Estimated by a model fitted to DFT

polar orthorhombic HfO2, Sc on Hf's site next to Ta on Hf's site by ML-estimated HSE06 → binding energy (positive if they attract) (Sc_Hf(0) + Ta_Hf(+1) → Sc_Hf–Ta_Hf(+1)) 0.1 eV
wurtzite ZnO, first-neighbour pair formed by a single Ga atom replacing Zn and an interstitial F atom by ML-estimated HSE06 → energy released by the reaction Ga_Zn(+1) + F_i(-1) → Ga_Zn–F_i(0) 0.64 eV